Estimated by a model fitted to DFT

Task: estimate the ML-estimated HSE06 hybrid DFT result for the S-P pair (S_Si–P_Si) in 4H-SiC (remark: shallow levels aren't counted).
Answer: transition level above valence band (+1/0) 3.05 eV

Task: estimate the ML-HSE06 hybrid DFT result for Ga on Ti's site next to I on O's site in anatase TiO2 [I41/amd].
Answer: binding energy (positive if they attract) (Fermi level at the conduction band's bottom) 0.58 eV

Q: What does surrogate HSE06 hybrid DFT give for the Ni-Fe pair (Ni_i–Fe_i) in α-Al2O3?
A: The binding energy (positive if they attract) (Fermi level at the valence band's top) is -2.56 eV.

Q: What does surrogate HSE06 hybrid DFT give for interstitial vanadium adjacent to Sb at a substitutional site in Si?
A: The binding energy (positive if they attract) (Sb_Si(+1) + vanadium_i(0) + e⁻ → Sb_Si–vanadium_i(0)) is 0.34 eV.